Machine-learning estimates, not calculations

estimated r2SCAN+rVV10 predicts that TlInSe2(100) [I4/mcm] with a Na2Se(111) [Fm-3m] overlayer has an interface separation energy of 0.23 J/m^2.

estimated r2SCAN+rVV10 gives BaTiO3(110) [P4mm] with a GeO2(110) [P4_2/mnm] overlayer an interface separation energy of 0.99 J/m^2.

estimated r2SCAN+rVV10 predicts that V3Sb(110) [Pm-3n] with a Ti3O(10-11) [P-31c] overlayer has an interface separation energy of 5.12 J/m^2.

estimated r2SCAN+rVV10 predicts that FeRh(100) [Pm-3m] with a Ba2Nb5O9(001) [P4/mmm] overlayer has an interface separation energy of 3.34 J/m^2.

estimated r2SCAN+rVV10 predicts that Pn-3m SiC2N4(111) on Fm-3m K2Se(111) has an interface separation energy of 0.99 J/m^2.

estimated r2SCAN+rVV10 predicts that YH2(111) [Fm-3m] with a LiZn(111) [Fd-3m] overlayer has an interface separation energy of 0.91 J/m^2.

estimated r2SCAN+rVV10 predicts that the Zr(0001)–ZrN(001) (rock salt type) interface (remark: this method has passed no lab check, and failed one on pairs that react) has a work of interfacial separation per unit area of 2.98 J/m^2.

estimated r2SCAN+rVV10 gives Fm-3m TiN(100) on F-43m CdSe(110) (remark: this method failed a lab check: work of separation) an interface separation energy of 0.62 J/m^2.